Predictions of a model fitted to DFT

We ran ML-r2SCAN on the (100) surface of TiMo4Al3 in Im-3m and found that its E_vac − EF is 3.95 eV.